Formula  Symmetry  Method  K0 [GPa]
B2 Ge1 Ni1 O6  P21/c  ML-r²SCAN+U  205
Ce14Zr2Sc2MnPd  Pmmn  ML-r2SCAN  42.3
Ca2Y2Sc3Ag5Te12  P1  ML-r²SCAN+rVV10  48.4
TlNp2F8  C2/m  ML-r2SCAN  73
Ag2 F6 Hf1  P42/mnm  ML-r2SCAN  47.9
La4Si2Ni4CS2N  P1  ML-r2SCAN  107
Ga1 In1 Se4 Zn1  I-4  ML-r²SCAN+rVV10  41.8
Bi1 Pd1 Pt1  C2/m  ML-r2SCAN  120
Ba6AuAs2P  P-1  ML-r²SCAN+rVV10  24.9
Ge6 N1 V10  P-31m  ML-r2SCAN  167
Bi1 Ga1 Pd5  P4/mmm  ML-r2SCAN  143
C1 Sc3 Si1  Pm-3m  ML-r2SCAN  115
As4 Cd2 Sn1  C2/m  ML-r²SCAN+rVV10  49.1
Pb1 Pt5 Si1  P4/mmm  ML-r2SCAN  202
Lu2CdSe4  Pmmn  ML-r²SCAN+rVV10  56
Ba6Ti5N2  Pmmn  ML-r2SCAN  19.7